ML-r²SCAN+rVV10 predicts that Sc₈SiO₄S₃ in No. 166 (remark: probably metallic, and in good metals electrons carry most of the heat) has a minimum lattice thermal conductivity of 1.52 W/(m K). ML-r2SCAN gives SrBiCuOS2 in I-4m2 a minimum lattice thermal conductivity of 0.633 W/(m K). ML-r2SCAN gives NdCo2F2 in Cm (remark: probably metallic, and in good metals electrons carry most of the heat) a minimum lattice thermal conductivity of 0.814 W/(m K). ML-r2SCAN predicts that FeNb₅ in No. 87 (remark: probably metallic, and in good metals electrons carry most of the heat) has a minimum lattice thermal conductivity of 0.819 W/(m K). ML-r2SCAN predicts that Pt₃Bi₂Se₂ in No. 199 (remark: probably metallic, and in good metals electrons carry most of the heat) has a minimum lattice thermal conductivity of 0.332 W/(m K). ML-r2SCAN gives Cs₂Ca₃H₂OsF₁₀ in No. 83 a minimum lattice thermal conductivity of 0.766 W/(m K). ML-r2SCAN predicts that ScTi₅Zn₆ in No. 71 (remark: probably metallic, and in good metals electrons carry most of the heat) has a minimum lattice thermal conductivity of 1.02 W/(m K). ML-r2SCAN gives Li₄SrBr₆ in No. 63 a minimum lattice thermal conductivity of 0.489 W/(m K). ML-r2SCAN predicts that Nb₃AuAl₃ in No. 63 (remark: probably metallic, and in good metals electrons carry most of the heat) has a minimum lattice thermal conductivity of 1.10 W/(m K). ML-r2SCAN gives AuCdNbO₄ in No. 74 a minimum lattice thermal conductivity of 0.708 W/(m K). ML-r²SCAN+U predicts that Zn₂Co₃CuP₃O₁₅ in No. 13 has a minimum lattice thermal conductivity of 1.48 W/(m K). ML-r2SCAN gives Sr₃Sc₂ in No. 123 (remark: probably metallic, and in good metals electrons carry most of the heat) a minimum lattice thermal conductivity of 0.349 W/(m K). ML-r2SCAN gives Cu₂Ag₄SnPbSe₈ in No. 83 (remark: probably metallic, and in good metals electrons carry most of the heat) a minimum lattice thermal conductivity of 0.396 W/(m K). ML-r2SCAN gives HfZnGe in No. 139 (remark: probably metallic, and in good metals electrons carry most of the heat) a minimum lattice thermal conductivity of 0.788 W/(m K). ML-r2SCAN predicts that Ac₂S₃ in No. 70 has a minimum lattice thermal conductivity of 0.418 W/(m K). ML-r2SCAN predicts that Pt₂ZnAl in No. 123 (remark: probably metallic, and in good metals electrons carry most of the heat) has a minimum lattice thermal conductivity of 0.90 W/(m K). ML-r2SCAN gives HfZn2Ga in P4/mmm (remark: probably metallic, and in good metals electrons carry most of the heat) a minimum lattice thermal conductivity of 0.91 W/(m K). ML-r2SCAN predicts that NbPtSb₆ in No. 123 (remark: probably metallic, and in good metals electrons carry most of the heat) has a minimum lattice thermal conductivity of 0.604 W/(m K). ML-r2SCAN gives ordered Ge₀.₈₇₅Si₀.₁₂₅F₄ in No. 217 a minimum lattice thermal conductivity of 0.503 W/(m K). ML-r2SCAN gives RuSb₄ in No. 15 a minimum lattice thermal conductivity of 0.626 W/(m K). ML-r2SCAN gives CaPt₂ in No. 227 (remark: probably metallic, and in good metals electrons carry most of the heat) a minimum lattice thermal conductivity of 0.698 W/(m K). ML-r2SCAN predicts that CaY₄Nb₂P₂O₁₇ in No. 2 has a minimum lattice thermal conductivity of 1.39 W/(m K). ML-r²SCAN+rVV10 gives CuP₂ in No. 5 a minimum lattice thermal conductivity of 1.15 W/(m K). ML-r²SCAN+rVV10 gives AgInSSe in No. 160 a minimum lattice thermal conductivity of 0.450 W/(m K). ML-r²SCAN+U gives PdNb4O12 in P1 a minimum lattice thermal conductivity of 1.35 W/(m K). ML-r²SCAN+U predicts that BaCrGe₄O₁₀ in No. 130 has a minimum lattice thermal conductivity of 0.94 W/(m K). ML-r2SCAN predicts that Sc₂InTe₂Pd₉ in No. 65 (remark: probably metallic, and in good metals electrons carry most of the heat) has a minimum lattice thermal conductivity of 0.660 W/(m K). ML-r2SCAN gives MgAg₆Al₅ in No. 71 (remark: probably metallic, and in good metals electrons carry most of the heat) a minimum lattice thermal conductivity of 0.753 W/(m K). ML-r2SCAN predicts that VCoRu₃Al₃ in No. 166 (remark: probably metallic, and in good metals electrons carry most of the heat) has a minimum lattice thermal conductivity of 1.51 W/(m K). ML-r²SCAN+rVV10 gives Bi6AgTe5 in C2/m (remark: probably metallic, and in good metals electrons carry most of the heat) a minimum lattice thermal conductivity of 0.295 W/(m K). ML-r2SCAN predicts that Zr₃Cu₄V₄ in No. 71 (remark: probably metallic, and in good metals electrons carry most of the heat) has a minimum lattice thermal conductivity of 0.97 W/(m K). ML-r2SCAN gives La₂Rh₃AgSi₄ in No. 115 (remark: probably metallic, and in good metals electrons carry most of the heat) a minimum lattice thermal conductivity of 0.807 W/(m K).